P-3m1 CaMg2Sb2(0001) on Pm-3m SrTiO3(100) / ML-r2SCAN+rVV10 with HSE06 band edges / valence band lineup (CaMg2Sb2 measured from SrTiO3) 3.39 eV
Pm-3m KTaO3(100) on Fd-3m Hf(100) / ML-r2SCAN+rVV10 with HSE06 band edges / valence band lineup (KTaO3 measured from Hf) -3.29 eV
R-3m NaHoS2(0001)/F-43m BAs(110) / ML-r2SCAN+rVV10 with HSE06 band edges (remark: 4f levels left out) / valence band lineup (NaHoS2 measured from BAs) 0.48 eV
Fm-3m Na2Te(111)/Cmce KO(010) / ML-r2SCAN+rVV10 with HSE06 band edges / valence band lineup (Na2Te measured from KO) 0.28 eV
P63/mmc BN(0001)/P63/mmc AgCoO2(10-10) / ML-r2SCAN+rVV10 with HSE06 band edges / valence band lineup (BN measured from AgCoO2) -0.31 eV
R-3m Ba3V2O8(01-15)/Pmc21 ScAlN2(110) [wurtzite (10-10)] / ML-r2SCAN+rVV10 with HSE06 band edges / valence band lineup (Ba3V2O8 measured from ScAlN2) -2.54 eV
R-3m BaTiF6(11-20)/I-42m Cu2CdGeTe4(110) / ML-r2SCAN+rVV10 with HSE06 band edges / valence band lineup (BaTiF6 measured from Cu2CdGeTe4) -5.65 eV
I-42m Ag2BaGeS4(110) on P-3m1 ThCu2P2(10-11) / ML-r2SCAN+rVV10 with HSE06 band edges / valence band lineup (Ag2BaGeS4 measured from ThCu2P2) -0.68 eV
Fd-3m MgAl2O4(111)/P-3m1 ZrSe2(0001) / ML-r2SCAN+rVV10 with HSE06 band edges / valence band lineup (MgAl2O4 measured from ZrSe2) -0.81 eV
P63/mmc Na3As(10-11)/Fm-3m SrF2(110) / ML-r2SCAN+rVV10 with HSE06 band edges / valence band lineup (Na3As measured from SrF2) 6.08 eV
Pnma SnSe(100)/I-42d CuAlS2(110) / ML-r2SCAN+rVV10 with HSE06 band edges / valence band lineup (SnSe measured from CuAlS2) 0.63 eV
Immm Na2PtO2(001) on Pnma Sb2S3(100) / ML-r2SCAN+rVV10 with HSE06 band edges / valence band lineup (Na2PtO2 measured from Sb2S3) 0.87 eV
R-3m CdCN2(01-12)/Cmc21 Si2N2O(110) / ML-r2SCAN+rVV10 with HSE06 band edges / valence band lineup (CdCN2 measured from Si2N2O) 0.74 eV
P42/mnm GeO2(100)/Pnma PbCl2(101) / ML-r2SCAN+rVV10 with HSE06 band edges / valence band lineup (GeO2 measured from PbCl2) -1.24 eV
F-43m CdS(110)/Fdd2 PtF4(100) / ML-r2SCAN+rVV10 with HSE06 band edges / valence band lineup (CdS measured from PtF4) 1.14 eV
R-3c CaCO3(10-14)/R-3 MgPdF6(01-12) / ML-r2SCAN+rVV10 with HSE06 band edges / valence band lineup (CaCO3 measured from MgPdF6) 2.55 eV
Pnma YScO3(001)/Fm-3m CdO(100) / ML-r2SCAN+rVV10 with HSE06 band edges / valence band lineup (YScO3 measured from CdO) -0.08 eV
P-1 HfZrO4(001) [baddeleyite (001)]/C2/m In2Si2O7(110) / ML-r2SCAN+rVV10 with HSE06 band edges / valence band lineup (HfZrO4 measured from In2Si2O7) 0.67 eV
Pm-3m LaAlO3(110)/R-3m RbHoSe2(10-14) / ML-r2SCAN+rVV10 with HSE06 band edges (remark: 4f levels left out) / valence band lineup (LaAlO3 measured from RbHoSe2) -2.56 eV
P-3m1 Nd2O3(0001) on P63mc PbI2(0001) [4H polytype] / ML-r2SCAN+rVV10 with HSE06 band edges (remark: 4f levels left out) / valence band lineup (Nd2O3 measured from PbI2) 0.03 eV
P-4m2 AlInP2(100) [zincblende (110)] on R-3m Bi2Te2Se(0001) / ML-r2SCAN+rVV10 with HSE06 band edges / valence band lineup (AlInP2 measured from Bi2Te2Se) -0.06 eV
Cmcm Ta3N5(001) on I4/mmm BaO2(110) / ML-r2SCAN+rVV10 with HSE06 band edges / valence band lineup (Ta3N5 measured from BaO2) 1.16 eV
R3c BaB2O4(11-20)/Fm-3m SrO(100) / ML-r2SCAN+rVV10 with HSE06 band edges / valence band lineup (BaB2O4 measured from SrO) -1.69 eV
P-43n Ag3PO4(100)/P42/mnm SnO2(100) / ML-r2SCAN+rVV10 with HSE06 band edges / valence band lineup (Ag3PO4 measured from SnO2) 1.47 eV
P-3m1 SrZn2As2(10-11) on Fm-3m Rb2PtCl6(100), fit 2 / ML-r2SCAN+rVV10 with HSE06 band edges / valence band lineup (SrZn2As2 measured from Rb2PtCl6) 2.72 eV
R3c Ag3AsS3(11-20)/R-3m Bi2Se3(0001) / ML-r2SCAN+rVV10 with HSE06 band edges / valence band lineup (Ag3AsS3 measured from Bi2Se3) 0.80 eV
Ia-3d Y3Al5O12(110)/Pnnm OsP2(101) / ML-r2SCAN+rVV10 with HSE06 band edges / valence band lineup (Y3Al5O12 measured from OsP2) -3.10 eV
Pnma LaAsTe(100)/R-3m RbNdS2(10-14) / ML-r2SCAN+rVV10 with HSE06 band edges (remark: 4f levels left out) / valence band lineup (LaAsTe measured from RbNdS2) 2.25 eV
I4/mmm Ba2HfS4(110)/F-43m BN(100) / ML-r2SCAN+rVV10 with HSE06 band edges / valence band lineup (Ba2HfS4 measured from BN) 0.23 eV
F-43m ZnSe(100)/Pm-3m LaAlO3(110) / ML-r2SCAN+rVV10 with HSE06 band edges / valence band lineup (ZnSe measured from LaAlO3) 2.37 eV
Pm-3m BaSnO3(110)/P-4m2 Si3Ge(110) [diamond structure (100)], fit 2 / ML-r2SCAN+rVV10 with HSE06 band edges / valence band lineup (BaSnO3 measured from Si3Ge) -2.94 eV
R-3 MgTiO3(10-14)/R-3c Ba3W2O9(01-12) / ML-r2SCAN+rVV10 with HSE06 band edges / valence band lineup (MgTiO3 measured from Ba3W2O9) -0.29 eV